# Values estimated by a neural network for real and hypothetical materials

ML-DFT-r2SCAN run on rhombohedral Ga5Mg12Ba2 in #166 finished: Drude plasma frequency = 3.4 eV
ML-HSE06 + SOC run on Si0.65625Ge0.21875Sn0.125–Al0.4375Ga0.5625As0.6875P0.3125 heterointerface, pseudomorphic on GaAs(110) (remark: this method failed a lab check) finished: conduction-band edge of the second layer above that of the first layer = 0.5 eV
ML-r2SCAN+rVV10 with HSE06 band edges run on P42/nmc HfO2(001) on R-3m KDyS2(10-11), fit 3 (remark: 4f levels left out) finished: valence-band edge of the film above that of the substrate = -2.8 eV
ML-DFT-HSE06 run on monoclinic KNaO2H2 in #11 finished: estimated energy gap = 5.5 eV
ML-DFT-r2SCAN run on A15 tungsten, Mg at infinite dilution finished: E_sol relative to the pure solute element = 1.4 eV
ML-DFT-r2SCAN run on monoclinic MoZr2C3(31-1) surface in #12 finished: work function Φ = 3.4 eV
ML-r2SCAN+rVV10 run on non-crystalline Hf0.76Si0.23Ta0.01O2.005 (remark: a learned potential made the glass) finished: ΔEf = -3.5 eV per atom
ML-r2SCAN+U run on Ba4CoNbO8 in Cmmm finished: E_form = -2.8 eV per atom